These calculated values have been blurred a little, so none is exact

Crystal; Space group; System; Method; Remark; Result
zircon-type HfSiO4; -; Ti on Hf's site next to a vacancy of O; approximate HSE06; -; binding energy of the neutral pair 0.62 eV
wurtzite GaN; -; single Fe atom replacing Ga as a nearest neighbour of substitutional Sn on the Ga site; approximate HSE06; -; binding energy for E_F pinned at mid-gap -0.17 eV
alpha-Al2O3; -; N_O substitutional defect next to the Zn_Al substitutional defect; approximate HSE06; -; binding energy (positive if they attract) (N_O(+2) + Zn_Al(0) → N_O–Zn_Al(+2)) 1.78 eV
SiGe, ordered as zinc blende (the real alloy is random); -; nearest-neighbor pair of an antimony atom occupying a silicon site and boron replacing a silicon atom; approximate HSE06; B_Si(-1) can rearrange into a lower defect; fixed-charge binding energy (q = 0) 0.21 eV
3C-SiC; F-43m; complex of phosphorus at a silicon site and a silicon vacancy; approximate HSE06; "P_Si–v_Si can rearrange into a lower defect; v_Si can rearrange into a lower defect"; binding energy for all-neutral constituents 0.97 eV
wurtzite AlN; P63mc; Hf_Al-Si_Al complex; approximate HSE06; -; binding energy with the Fermi level at the valence band's top -0.37 eV
monoclinic ZrO2; -; La substituting for Zr adjacent to the O monovacancy; approximate HSE06; -; pair binding energy (La_Zr(-1) + v_O(-1) → La_Zr–v_O(-2)) 0.25 eV
α-quartz SiO2; -; one As atom in place of a host Si atom paired with S substituting for O at nearest-neighbour distance; approximate HSE06; -; pair binding energy (As_Si(-1) + S_O(0) → As_Si–S_O(-1)) 1.03 eV
CuAu-I ordered InGaAs2; -; 1NN complex of the Zn_Ga substitutional defect with Te substituting for As, an ordered alloy; approximate HSE06; -; binding energy in the neutral charge state 1.09 eV
diamond (C); -; single B atom replacing C in the first coordination shell of Al on the C sublattice; approximate HSE06; -; complex binding energy for total charge +1 2.37 eV
diamond-cubic Ge; -; first-neighbour pair formed by P on the Ge sublattice and the Ge monovacancy; approximate HSE06; -; Fermi-level-dependent binding energy at mid-gap 0.99 eV
monoclinic HfO2; P21/c; substitutional sulfur on the oxygen sublattice paired with a hydrogen atom at an interstitial site; approximate HSE06; a level of S_O–H_i may be missing; Fermi-level-dependent binding energy at the conduction band's bottom 0.35 eV
rutile TiO2; -; vacancy of O next to interstitial H; approximate HSE06; "sensitive to the host's soft mode; the atom fills the vacancy"; binding energy with pair and constituents neutral 0.38 eV
Hf0.5Zr0.5O2 in hafnia's polar orthorhombic form, with Hf and Zr in alternate (001) planes; -; W-on-Hf substitution paired with the C-on-O substitution at nearest-neighbour distance; approximate HSE06; "the host may rearrange around C_O–W_Hf(+6); C_O–W_Hf(+6) may not be converged; the host may rearrange around C_O(+4)"; fixed-charge binding energy for C_O(+4) + W_Hf(+2) → C_O–W_Hf(+6) 0.38 eV
wurtzite BeO; -; Li_Be-Li_Be pair; approximate HSE06; -; fixed-charge binding energy (q = -1) 0.28 eV
2H-WSe2; -; complex of a vacancy on the selenium site and a missing selenium atom; approximate HSE06; -; binding energy of the -1 complex 0.87 eV
hexagonal La2O3; -; N substituting for O paired with the Ge_La substitutional defect at nearest-neighbour distance; approximate HSE06; -; E_B (neutral) 2.83 eV
zinc-blende GaP; -; O on P's site next to interstitial H; approximate HSE06; -; binding energy at E_F = the conduction band's bottom 0.03 eV
bixbyite Y2O3; -; 1NN complex of a single O interstitial with a single Ge atom replacing Y; approximate HSE06; Ge_Y–O_i(-1) is lower with its parts further apart; association energy for Ge_Y(+1) + O_i(-2) → Ge_Y–O_i(-1) 0.65 eV
α-SnO; -; F_O-In_Sn pair; approximate HSE06; -; neutral-state association energy 1.31 eV
2H-MoS2; P63/mmc; complex of a C_S substitution and a molybdenum vacancy; approximate HSE06; C_S–v_Mo can rearrange into a lower defect; neutral binding energy 2.7 eV
crystalline InGaZnO4, with Ga and Zn ordered in rows; -; Li on Zn's site next to Sn on Ga's site; approximate HSE06; -; fixed-charge binding energy (q = 0) 0.18 eV
cubic BAs; -; As atom occupying a B site paired with Si on the B site; approximate HSE06; -; energy lowering upon pairing, As_B(0) + Si_B(+1) → As_B–Si_B(+1) 0.27 eV
wurtzite ZnO; -; nearest-neighbor pair of S substituting for O and Mg at a Zn site; approximate HSE06; the host may rearrange around S_O(+2); binding energy of the pair in charge state +2 -0.55 eV
zinc-blende GaAs; -; nearest-neighbor pair of Sn substituting for Ga and an As_Ga substitution; approximate HSE06; -; binding energy for all-neutral constituents -0.02 eV
silicon; -; Au_Si-N_Si complex; approximate HSE06; -; stabilization energy of the pair in Au_Si(-1) + N_Si(0) → Au_Si–N_Si(-1) 1.61 eV
bixbyite In2O3; -; Hf on In's site next to N on O's site; approximate HSE06; "Hf_In–N_O(+5) has rearranged away from the named sites; Hf_In–N_O(+5) may not be converged"; association energy for Hf_In(+1) + N_O(+4) → Hf_In–N_O(+5) -1.55 eV
rutile GeO2; -; nearest-neighbour pair of the V_O defect and one N atom in place of a host O atom; approximate HSE06; -; pair binding energy (N_O(-1) + v_O(0) → N_O–v_O(-1)) 0.17 eV
β-Si3N4; -; vacant silicon site beside a Ti_Si substitution; approximate HSE06; "the host may rearrange around Ti_Si–v_Si(-2); Ti_Si–v_Si can rearrange into a lower defect; v_Si can rearrange into a lower defect"; binding energy of the complex formed via Ti_Si(0) + v_Si(-2) → Ti_Si–v_Si(-2) 0.67 eV